Estimated by a model fitted to DFT

Within ML-estimated r2SCAN+rVV10, YPt2(100) [Fd-3m] deposited on ZrGe(110) [Pnma] is found to have an interfacial work of separation of 2.87 J/m².

NdPt2(110) [Fd-3m] deposited on CaHCl(001) [P4/nmm] was studied in ML-estimated r2SCAN+rVV10 (remark: this method failed a lab check: work of separation), where its interfacial work of separation equals 0.5 J/m².

TiW(110) [Fd-3m] [bcc (110)] deposited on ZnSe(110) [F-43m] was studied in ML-estimated r2SCAN+rVV10 (remark: this method failed a lab check: work of separation), where its interfacial work of separation equals 2.25 J/m².

TiIr3(100) [Pm-3m] deposited on Ti2GaC(0001) [P63/mmc] was studied in ML-estimated r2SCAN+rVV10, where its interfacial work of separation equals 6.5 J/m².

SrMg(110) [Pm-3m] deposited on SiO2(100) [P41212] was studied in ML-estimated r2SCAN+rVV10 (remark: this method failed a lab check: work of separation), where its interfacial work of separation equals 2.79 J/m².

Within ML-estimated r2SCAN+rVV10, R-3 MgPSe3(0001) on I4/mmm Ca4Bi2O(001) is found to have an interfacial work of separation of 0.39 J/m².

Within ML-estimated r2SCAN+rVV10, Cmcm SrSn(111) on P6/mmm MgB2(0001) is found to have an interfacial work of separation of 2.31 J/m².

the zircon-type HfSiO4(100)/Tl(0001) interface was studied in ML-estimated r2SCAN+rVV10 (remark: this method failed a lab check: a work of adhesion's change between two substrates), where its interfacial work of separation equals 0.49 J/m².

NbO(100) [Pm-3m] deposited on Sr3As4(110) [Fdd2] was studied in ML-estimated r2SCAN+rVV10 (remark: this method failed a lab check: work of separation), where its interfacial work of separation equals 1.89 J/m².

Within ML-estimated r2SCAN+rVV10, Ru5Si3(010) [Pbam] deposited on Ti2Se(010) [Pnnm] is found to have an interfacial work of separation of 4.13 J/m².

Within ML-estimated r2SCAN+rVV10, YSi2(101) [I41/amd] deposited on CrO2(100) [P42/mnm] is found to have an interfacial work of separation of 2.63 J/m².

Within ML-estimated r2SCAN+rVV10, the Sr-terminated cubic perovskite-type SrMoO3(001)/Au(111) interface (remark: this method has passed no lab check, and failed one on pairs that react) is found to have an interfacial work of separation of 1.45 J/m².

Within ML-estimated r2SCAN+rVV10, P63/mmc Ru(10-10) on P6/mmm ZrB2(11-20) is found to have an interfacial work of separation of 4.82 J/m².

Fddd TiGe2(001) on P63/mmc Pt2B(0001) was studied in ML-estimated r2SCAN+rVV10, where its interfacial work of separation equals 3.65 J/m².

Within ML-estimated r2SCAN+rVV10, TbMg(110) [Pm-3m] deposited on La2Pd2O5(110) [P42/m] (remark: this method failed a lab check: work of separation) is found to have an interfacial work of separation of 3.17 J/m².

KMgH3(110) [Pm-3m] deposited on CuScO2(10-10) [P63/mmc] was studied in ML-estimated r2SCAN+rVV10, where its interfacial work of separation equals 1.02 J/m².